Estimated by a model fitted to DFT

[estimated r2SCAN+rVV10] I222 Ag2BaSnSe4(001) on R-3m RbTmO2(10-14): interfacial work of separation = 0.54 J/m^2
[estimated r2SCAN+rVV10] orthorhombic HfSi2(010)/hexagonal Ta2AlC(0001) interface: interfacial work of separation = 5.21 J/m^2
[estimated r2SCAN+rVV10] cubic Pd3Sn(110)/rhombohedral Sr2NBr(0001) interface (remark: this method failed a lab check: work of separation): interfacial work of separation = 0.66 J/m^2
[estimated r2SCAN+rVV10] P21/m Nb2Se3(10-1) on Fm-3m NdSb(100): interfacial work of separation = 0.66 J/m^2
[estimated r2SCAN+rVV10] tetragonal ZrSiS(001)/monoclinic CoGe(100) interface: interfacial work of separation = 0.99 J/m^2
[estimated r2SCAN+rVV10] ε-Cu15Si4(100)/WC-type MoP(10-10) interface: interfacial work of separation = 2.39 J/m^2
[estimated r2SCAN+rVV10] hexagonal NbSi2(0001)/tetragonal MoO2(101) interface: interfacial work of separation = 2.67 J/m^2
[estimated r2SCAN+rVV10] P4/mbm Nb3Si2(111) on F-43m ScPdSb(110) (remark: this method failed a lab check: work of separation): interfacial work of separation = 2.56 J/m^2
[estimated r2SCAN+rVV10] skutterudite CoSb3(110)/cubic BP(110) interface: interfacial work of separation = 1.77 J/m^2
[estimated r2SCAN+rVV10] P21/c Pd7Se2(001) on Fm-3m LiF(100) (remark: this method failed a lab check: work of separation): interfacial work of separation = 0.38 J/m^2
[estimated r2SCAN+rVV10] P42/mnm MoO2(101) on P4/mmm NbRu(111): interfacial work of separation = 3.35 J/m^2
[estimated r2SCAN+rVV10] R-3m PtCoO2(0001) on P63/m Si3N4(0001) (remark: this method failed a lab check: work of separation): interfacial work of separation = 4.91 J/m^2